# Learned estimates of DFT results for real and hypothetical materials

ML-r2SCAN run on La2CuGeCo2 (No. 69), (111) facet finished: work function φ = 3.1 eV
ML-r2SCAN run on bismuth dioxide (BiO2) (No. 136), (101) facet finished: work function φ = 5.1 eV
ML-r2SCAN run on GdIn3 (No. 221), (110) facet finished: work function φ = 3.9 eV
ML-r2SCAN run on Ti3AuO (No. 63), (010) facet finished: work function φ = 3.9 eV
ML-r2SCAN run on SrMnSi2 (Cmcm), (150) surface finished: work function φ = 3.5 eV
ML-r2SCAN run on Ti10MnHg6Mo2 (P-1), (001) surface finished: work function φ = 4.1 eV
ML-r2SCAN run on YPtAu2 (No. 59), (100) facet finished: work function φ = 4.2 eV
ML-PBEsol run on W3Mo2GeC4 (No. 194), (10-12) facet finished: work function φ = 4.6 eV
ML-r2SCAN run on DyPtIr (I4mm), (110) surface finished: work function φ = 3.9 eV
ML-r2SCAN run on LaFeSb3 (No. 57), (111) facet finished: work function φ = 4.0 eV
ML-r2SCAN+rVV10 run on NiV2O4 (No. 156), (01-11) facet finished: work function φ = 3.9 eV
ML-r2SCAN run on Ca2AgGa (Fm-3m), (331) surface finished: work function φ = 2.9 eV